- CaMg5Bi4 (P-3m1, #164), Bi vacancy (V_Bi): ML-HSE (remark: further charges may be stable) (+/0) defect level above the top of the valence band 0.50 eV
- AlN (Fm-3m), B on Al's site: ML-DD-RSH-CAM (remark: further charges may be stable) (+/0) defect level above the top of the valence band 0.50 eV
- BaSr2O3 (P-3m1, #164), N substituting for O (N_O): ML-r2SCAN with HSE06 band edges (remark: further charges may be stable) (+/0) defect level above the top of the valence band 1.20 eV
- C6H4NaNO3 (P21/c), C vacancy: ML-HSE (remark: further charges may be stable) (+/0) defect level above the top of the valence band 0.64 eV
- Al2O(PO4) (P-1), P vacancy: ML-HSE (remark: further charges may be stable) (+/0) defect level above the top of the valence band 1.63 eV
- Zn3InGaO6 (R3m), Ca on O's site: ML-HSE (remark: further charges may be stable) (+/0) defect level above the top of the valence band 2.65 eV
- Ba3(AsO4)2 (R-3m, #166), W substituting for As (W_As): ML-HSE (remark: further charges may be stable) (+/0) defect level above the top of the valence band 4.89 eV
- Ba3La3BiTeO13 (P21/c), O vacancy: ML-DD-RSH-CAM (remark: further charges may be stable) (+/0) defect level above the top of the valence band 2.48 eV
- W7RuSe16 (P-6m2), interstitial H: ML-r2SCAN+rVV10 with HSE06 band edges (remark: further charges may be stable) (+/0) defect level above the top of the valence band 1.04 eV
- RbCuZnS2 (Cmme, #67), S on the Cu site (S_Cu): ML-HSE (remark: further charges may be stable) (+/0) defect level above the top of the valence band 0.51 eV
- BaCrO4 (Pbcn, #60), O vacancy (V_O): ML-DD-RSH-CAM (remark: further charges may be stable) (+/0) defect level above the top of the valence band 4.64 eV
- CuAlSeS (I2_12_12_1, #24), H interstitial defect (H_i): ML-r2SCAN with HSE06 band edges (remark: further charges may be stable) (+/0) defect level above the top of the valence band 1.02 eV
- CuRa2AlO4F (I4/mcm), F vacancy: ML-HSE (remark: further charges may be stable) (+/0) defect level above the top of the valence band 2.19 eV
- LiGa2AgS2O2 (Imm2, #44), O vacancy (V_O): ML-DD-RSH-CAM (remark: further charges may be stable) (+/0) defect level above the top of the valence band 1.33 eV
- GaAlP2 (P-4m2, #115), P on the Ga site (P_Ga): ML-r2SCAN with HSE06 band edges (remark: further charges may be stable) (+/0) defect level above the top of the valence band 1.38 eV
- Na4RuO4 (I4/m, #87), O interstitial (O_i): ML-HSE (remark: further charges may be stable) (+/0) defect level above the top of the valence band 0.42 eV
- Ba6SbP3 (P2_1/m, #11), Te substituting for P (Te_P): ML-HSE (remark: further charges may be stable) (+/0) defect level above the top of the valence band 1.10 eV
- Y2O3 (Ia-3, #206), O vacancy (V_O): ML-r2SCAN with HSE06 band edges (remark: further charges may be stable) (+/0) defect level above the top of the valence band 4.18 eV
- RbBS3 (P21/c), B vacancy: ML-HSE (remark: further charges may be stable) (+/0) defect level above the top of the valence band 0.77 eV
- NaB13C2 (P-6m2, #187), C interstitial (C_i): ML-HSE (remark: further charges may be stable) (+/0) defect level above the top of the valence band 0.84 eV
- CoCr2Se3S (Cm, #8), As substituting for S (As_S): ML-HSE (remark: further charges may be stable) (+/0) defect level above the top of the valence band 0.13 eV
- Sr3InN3 (P6_3/m, #176), Pr substituting for Sr (Pr_Sr): ML-HSE (remark: further charges may be stable; 4f levels left out) (+/0) defect level above the top of the valence band 1.22 eV
- BaHg2S3 (P41212), Ho on Hg's site: ML-r2SCAN with HSE06 band edges (remark: further charges may be stable; 4f levels left out) (+/0) defect level above the top of the valence band 2.09 eV
- GaAlSb2 (R3m, #160), Sb on the Al site (Sb_Al): ML-r2SCAN+rVV10 with HSE06 band edges (remark: further charges may be stable) (+/0) defect level above the top of the valence band 0.86 eV